Calculated results with some random noise added

approximate hybrid DFT (HSE06) gives interstitial F next to interstitial O in diamond-cubic Ge (Fd-3m) a pairing energy (neutral defects, energy cost of separating the pair) of 0.82 eV.

approximate hybrid DFT (HSE06) gives Fe on Ga's site next to Sc on Ga's site in wurtzite GaN (P63mc) a pairing energy (Fe_Ga⁰ + Sc_Ga⁰ ⇌ (Fe_Ga-Sc_Ga)⁰, energy cost of separating the pair) of 0.31 eV.

approximate hybrid DFT (HSE06) predicts that La on Zr's site next to interstitial H in HfZrO4 (Pc) (an ordered alloy) has a (0/+1) defect level above the top of the valence band of 0.4 eV.

approximate hybrid DFT (HSE06) gives a complex of a fluorine atom occupying an oxygen lattice site and a calcium atom occupying an yttrium lattice site in cubic Y2O3 (Ia-3) (remark: a level of Ca_Y–F_O(-1) may be missing) a (-1/0) defect level above the top of the valence band of 5.66 eV.

approximate hybrid DFT (HSE06) gives an oxygen divacancy in hafnon (HfSiO4) a (+2/+4) defect level above the top of the valence band of 3.18 eV.

approximate hybrid DFT (HSE06) gives a complex of a vacancy on the gallium sublattice and a silicon atom occupying a gallium lattice site in zinc-blende GaP (F-43m) (remark: Si_Ga–v_Ga can rearrange into a lower defect; v_Ga can rearrange into a lower defect) a pairing energy (neutral defects, energy cost of separating the pair) of 2.5 eV.

approximate hybrid DFT (HSE06) predicts that a complex of an yttrium atom occupying a hafnium lattice site and an yttrium atom occupying a hafnium lattice site in ferroelectric orthorhombic HfO2 has a pairing energy (Y_Hf⁰ + Y_Hf⁰ ⇌ (Y_Hf-Y_Hf)⁰, energy cost of separating the pair) of 0.49 eV.

approximate hybrid DFT (HSE06) predicts that a complex of the hydrogen interstitial and an oxygen atom occupying a nitrogen lattice site in beta-Si3N4 (remark: the host may rearrange around O_N–H_i(0)) has a (-2/0) defect level above the top of the valence band of 4.98 eV.

approximate hybrid DFT (HSE06) gives a complex of a gallium atom occupying a silicon lattice site and a fluorine atom occupying a carbon lattice site in 4H-SiC a pairing energy (Fermi energy at mid-gap, energy cost of separating the pair) of 1.39 eV.

approximate hybrid DFT (HSE06) gives Ga migration by the vacancy mechanism in Al2O3 (C2/m) (θ-phase, on Al's site, paired with a vacancy of Al, charge -3) an energy barrier for migration along [0 1 0] of 2.61 eV.

approximate hybrid DFT (HSE06) gives migration of the chlorine interstitial in hexagonal BN (P63/mmc) (-1 charge state) a migration barrier in the (0 0 1) plane of 0.14 eV.

approximate hybrid DFT (HSE06) predicts that a complex of an aluminum atom occupying a magnesium lattice site and an aluminum atom occupying a magnesium lattice site in MgO (Fm-3m) has a pairing energy (Al_Mg⁺¹ + Al_Mg⁺¹ ⇌ (Al_Mg-Al_Mg)⁺², energy cost of separating the pair) of -0.47 eV.